Estimated by a model fitted to DFT

| Compound | Method | Remark | Result |
|---|---|---|---|
| TiB(001)/BiCuS2(001) | surrogate r²SCAN+rVV10 | this method failed a lab check: work of separation | separation work 3.28 J m⁻² |
| P-6m2 WC(10-10) on Pnma ThS2(100) | surrogate r²SCAN+rVV10 | this method failed a lab check: work of separation | separation work 0.95 J m⁻² |
| TmAu(100)/K3As(0001) | surrogate r²SCAN+rVV10 | this method failed a lab check: work of separation | separation work 0.94 J m⁻² |
| Nb4N5(100)/TmAu(100) | surrogate r²SCAN+rVV10 | - | separation work 3.27 J m⁻² |
| Cu3Al(021)/KTbS2(0001) | surrogate r²SCAN+rVV10 | this method failed a lab check: work of separation | separation work 0.4 J m⁻² |
| KHgF3(100)/HfSe2(0001) | surrogate r²SCAN+rVV10 | - | separation work 0.34 J m⁻² |
| MgF2(110)/BaZnO2(10-10) | surrogate r²SCAN+rVV10 | - | separation work 1.41 J m⁻² |
| ZrS(001)/BaSb2O6(10-11) | surrogate r²SCAN+rVV10 | this method failed a lab check: work of separation | separation work 1.55 J m⁻² |
| La(111) in contact with HfO2(001) (tetragonal zirconia structure) | surrogate r²SCAN+rVV10 | this method failed a lab check: a work of adhesion's change between two substrates | ideal work of separation (W_sep) 1.83 J m⁻² |
| LaNi2(110)/Gd2Ti2O7(110) | surrogate r²SCAN+rVV10 | this method failed a lab check: work of separation | separation work 1.78 J m⁻² |
| tetragonal ZrO2(101)/ZnGeN2(100) | surrogate r²SCAN+rVV10 | - | separation work 1.86 J m⁻² |
| WS2(0001)/CaS(100) | surrogate r²SCAN+rVV10 | - | separation work 0.3 J m⁻² |